As discussed, the ML-estimated E_g of Ga1.3Sb0.7S0.3 is 0.20 eV.